Neural-network predictions for real and hypothetical materials (not calculations):

ML-DFT-r2SCAN predicts that Ba$_{7}$Pb(BO$_{3}$)$_{6}$ (R-3) (at T = 300 K) has a lattice thermal conductivity κ$_{L}$ of 1.07 W m-1 K-1.

ML-DFT-r2SCAN predicts that lithium calcium orthosilicate (Li$_{2}$CaSiO$_{4}$) (P2$_{1}$/c) (at T = 300 K) has a lattice thermal conductivity κ$_{L}$ of 5.0 W m-1 K-1.

ML-DFT-r2SCAN gives Tl$_{6}$SeO$_{12}$ (R-3) (at T = 300 K) a lattice thermal conductivity κ$_{L}$ of 2.29 W m-1 K-1.

ML-r2SCAN+U gives HfNbONS$_{2}$ (P2$_{1}$) (at T = 300 K) a lattice thermal conductivity κ$_{L}$ of 7.1 W m-1 K-1.

ML-DFT-r2SCAN gives YSiSe$_{3}$ (P2$_{1}$/c) (at T = 300 K) a lattice thermal conductivity κ$_{L}$ of 0.66 W m-1 K-1.

ML-DFT-r2SCAN predicts that alluaudite-type KCu$_{4}$(AsO$_{4}$)$_{3}$ (at T = 300 K) has a lattice thermal conductivity κ$_{L}$ of 2.02 W m-1 K-1.

ML-DFT-r2SCAN predicts that AuGaSiF$_{6}$ (R3m) (at T = 300 K) has a lattice thermal conductivity κ$_{L}$ of 1.32 W m-1 K-1.

ML-DFT-r2SCAN gives barium pyroborate (Ba$_{2}$B$_{2}$O$_{5}$) (P2$_{1}$/c) (at T = 300 K) a lattice thermal conductivity κ$_{L}$ of 1.39 W m-1 K-1.

ML-DFT-r2SCAN predicts that FrCu$_{4}$(AsO$_{4}$)$_{3}$ (C2/c) (at T = 300 K) has a lattice thermal conductivity κ$_{L}$ of 1.89 W m-1 K-1.

ML-r2SCAN+rVV10 gives KAcSe$_{4}$ (P4/nbm) (at T = 300 K) a lattice thermal conductivity κ$_{L}$ of 1.56 W m-1 K-1.

ML-DFT-r2SCAN predicts that GaSiHO4 (P-1) (at 300 K) has a lattice thermal conductivity κ$_{L}$ of 9.0 W m-1 K-1.

ML-DFT-r2SCAN predicts that C$_{16}$H$_{12}$ClFO$_{3}$S (P-1) (at T = 300 K) has a lattice thermal conductivity κ$_{L}$ of 1.42 W m-1 K-1.

ML-r2SCAN+rVV10 predicts that MgHgTe$_{2}$ (I-42d) (at T = 300 K) has a lattice thermal conductivity κ$_{L}$ of 0.79 W m-1 K-1.

ML-DFT-r2SCAN predicts that Ca$_{2}$La$_{2}$O$_{5}$ (Ima2) (at T = 300 K) has a lattice thermal conductivity κ$_{L}$ of 2.19 W m-1 K-1.

ML-DFT-r2SCAN predicts that AcCdPO (P4/nmm) (at T = 300 K) has a lattice thermal conductivity κ$_{L}$ of 6.1 W m-1 K-1.

ML-DFT-r2SCAN gives ScB$_{13}$C (Ima2) (at T = 300 K) a lattice thermal conductivity κ$_{L}$ of 21.3 W m-1 K-1.

ML-DFT-r2SCAN gives BeSnAs$_{2}$ (Pna2$_{1}$) (at T = 300 K) a lattice thermal conductivity κ$_{L}$ of 20.9 W m-1 K-1.

ML-r2SCAN+rVV10 predicts that CsRb7Ge5I4Cl14 (Pm) (at 300 K) has a lattice thermal conductivity κ$_{L}$ of 0.42 W m-1 K-1.

ML-r2SCAN+U gives BeCoAlO$_{4}$ (Pnma) (at T = 300 K) a lattice thermal conductivity κ$_{L}$ of 48 W m-1 K-1.

ML-DFT-r2SCAN predicts that Ba$_{7}$Si(BO$_{3}$)$_{6}$ (R-3) (at T = 300 K) has a lattice thermal conductivity κ$_{L}$ of 1.20 W m-1 K-1.

ML-r2SCAN+rVV10 predicts that NaFe$_{3}$NiSe$_{6}$ (P1) (at T = 300 K) has a lattice thermal conductivity κ$_{L}$ of 1.00 W m-1 K-1.

ML-DFT-r2SCAN predicts that Sr$_{3}$Nd$_{2}$Zr$_{4}$O$_{14}$ (C2/m) (at T = 300 K) has a lattice thermal conductivity κ$_{L}$ of 2.70 W m-1 K-1.

ML-DFT-r2SCAN gives Cs$_{3}$K(TeO$_{3}$)$_{2}$ (P-3m1) (at T = 300 K) a lattice thermal conductivity κ$_{L}$ of 0.77 W m-1 K-1.

ML-r2SCAN+rVV10 gives beta-zirconium nitride bromide (at T = 300 K) a lattice thermal conductivity κ$_{L}$ of 14.0 W m-1 K-1.